Neural-network predictions

Within ML-r²SCAN, NaPtRhO4 (Pmmn) is found to have a predicted Eg of 1.53 eV.